Task: estimate the ML-DFT-r2SCAN result for a (010)-oriented orthorhombic Sn7Ni2Y3 surface in Cmmm, No. 65.
Answer: surface energy 0.75 J/m2

Q: What does ML-r2SCAN+rVV10 give for La(001) on CdF2(110) (fluorite structure) (remark: this method failed a lab check)?
A: The work of separation is 2.99 J/m².

Q: What does ML-DFT-r2SCAN give for tetragonal Ti5Ta2AsC6 in P4, No. 75?
A: The shear modulus is 179 GPa.

Q: What does ML-r2SCAN with HSE06 band edges give for C49-TiSi2/AlGaN2(10-10) (remark: this method failed a lab check)?
A: The electron barrier is 1.33 eV.

Task: estimate the ML-DFT-r2SCAN result for tetragonal In2CuSc in I4/mmm, No. 139 (remark: without LO-TO splitting).
Answer: highest zone-center phonon frequency 214 cm-1

Q: What does ML-r2SCAN+rVV10 give for monoclinic PbAgSbSe3 in C2/m, No. 12?
A: The shear modulus is 19.6 GPa.

Task: estimate the ML-DFT-r2SCAN result for a-Se0.57Ge0.22As0.17Te0.04 (remark: a learned potential made the glass).
Answer: static dielectric constant 9.9

Task: estimate the ML-r2SCAN+rVV10 result for Si(100) (Fd-3m) on top of CaO2H2(0001) (P-3m1) (remark: this method failed a lab check).
Answer: work of separation 0.30 J/m²

Q: What does ML-r2SCAN+rVV10 with HSE06 band edges give for S on Sr's site in Sr3SnS4 in Pm-3m (remark: further charges may be stable)?
A: The transition level above valence band (+1/0) is 0.01 eV.

Q: What does ML-DFT-r2SCAN give for the (111) surface of SnB3O6 in Pa-3?
A: The ionization energy is 7.21 eV.

Task: estimate the ML-r2SCAN+rVV10 with HSE06 band edges result for a film of Ag(111) on fluorite-type BaF2(111).
Answer: electron barrier 3.62 eV

Q: What does ML-r2SCAN+rVV10 give for a-Se0.73Sb0.14As0.13 (remark: a learned potential made the glass)?
A: The formation energy is -0.03 eV/atom.

Task: estimate the ML-DFT-r2SCAN result for tantalum containing dissolved potassium at 400 kelvin.
Answer: free energy of segregation to grain boundaries -1.79 eV

Q: What does ML-DFT-r2SCAN give for Rh3Se8/Si(110), with Y segregation?
A: The interface energy is -0.27 J/m².

Q: What does ML-r2SCAN with HSE06 band edges give for ScNiGa2/Si(111), with Be segregation (remark: this method failed a lab check)?
A: The electron barrier is 0.35 eV.

Task: estimate the ML-HSE06 + SOC result for In0.25Al0.625Ga0.125N/Al0.8125Ga0.1875N on Al0.1875Ga0.8125N(0001) (remark: this method failed a lab check).
Answer: electron barrier from the first layer into the second 1.09 eV